According to ML-r2SCAN, monoclinic V2Mn3Ir intermetallic (#12) has a free-carrier plasma frequency of 3.01 eV.